Predictions of a model fitted to DFT (not calculations):

| crystal | space group | theory | hole mass [m_e] |
|---|---|---|---|
| Ca4Sb2S | I4/mmm | ML-r²SCAN+rVV10 | 0.52 |
| K3Ga5Cu2Se9S | Pnma | ML-r²SCAN+rVV10 | 2.94 |
| Y3AlCoSn2S9 | Cc | ML-r²SCAN+rVV10 | 3.5 |
| PdZnCu2O4 | Cmmm | ML-r²SCAN+U | 1.75 |